Rough figures, taken from calculations and perturbed at random

Within approximate HSE06, the Cd_Ga substitutional defect next to F at an interstitial site in wurtzite GaN (remark: Cd_Ga–F_i can rearrange into a lower defect) is found to have a (-1/-2) level measured from the valence band maximum of 1.01 eV.